ML-r2SCAN+rVV10 with HSE06 band edges predicts that Fm-3m BaSe(100) on P21/m TiS3(001) has a valence band offset of BaSe with respect to TiS3 of 0.60 eV.
ML-r2SCAN+rVV10 with HSE06 band edges gives the molybdenum diselenide (0001) [P63/mmc]/bismuth metasilicate (110) [Cmc21] heterojunction a valence band offset of MoSe2 with respect to Bi2SiO5 of 0.71 eV.
ML-r2SCAN+rVV10 with HSE06 band edges predicts that the strontium oxide (100) [Fm-3m]/molybdenum disulfide (0001) [P63/mmc] heterojunction has a valence band offset of SrO with respect to MoS2 of 0.14 eV.
ML-r2SCAN+rVV10 with HSE06 band edges gives the RbSmSe2 (10-14) [R-3m]/SrSi6N8 (010) [Imm2] heterojunction (remark: 4f levels left out) a valence band offset of RbSmSe2 with respect to SrSi6N8 of 0.54 eV.
ML-r2SCAN+rVV10 with HSE06 band edges predicts that the magnesium fluoride (100) [P42/mnm]/molybdenum trioxide (100) [Pnma] heterojunction has a valence band offset of MgF2 with respect to MoO3 of -1.38 eV.
ML-r2SCAN+rVV10 with HSE06 band edges gives P31c Si3N4(10-10) on Cmcm CaPtO3(110) a valence band offset of Si3N4 with respect to CaPtO3 of 0.04 eV.
ML-r2SCAN+rVV10 with HSE06 band edges predicts that the barium oxide (100) [Fm-3m]/aluminum antimonide (110) [F-43m] heterojunction has a valence band offset of BaO with respect to AlSb of -1.87 eV.
ML-r2SCAN+rVV10 with HSE06 band edges gives the thallium antimony telluride (11-20) [R-3m]/alumina (01-12) [R-3c] heterojunction, fit 2 a valence band offset of TlSbTe2 with respect to Al2O3 of 3.71 eV.
ML-r2SCAN+rVV10 with HSE06 band edges gives the tungsten disulfide (0001) [P63/mmc]/Bi2MoO6 (100) [Pca21] heterojunction a valence band offset of WS2 with respect to Bi2MoO6 of 2.08 eV.
ML-r2SCAN+rVV10 with HSE06 band edges predicts that the hafnium trisulfide (001) [P21/m]/hafnium oxide (110) [Fm-3m] heterojunction has a valence band offset of HfS3 with respect to HfO2 of -0.54 eV.
ML-r2SCAN+rVV10 with HSE06 band edges predicts that the SrTiN2 (001) [P4/nmm]/MgMoN2 (10-12) [P63/mmc] heterojunction has a valence band offset of SrTiN2 with respect to MgMoN2 of -0.76 eV.
ML-r2SCAN+rVV10 with HSE06 band edges gives the sodium magnesium fluoride (001) [Pnma]/barium stannate (100) [Pm-3m] heterojunction a valence band offset of NaMgF3 with respect to BaSnO3 of -3.05 eV.